Surrogate-model predictions

RuB₂(100) (Pmmn) on top of Co₂MnSi(211) (Fm3̄m) by ML-estimated r2SCAN+rVV10 -> W_sep 4.09 J/m^2
P63/mmc Be(0001) on I-42m Cu2WS4(001) by ML-estimated r2SCAN+rVV10 (remark: this method failed a lab check: work of separation) -> W_sep 0.23 J/m^2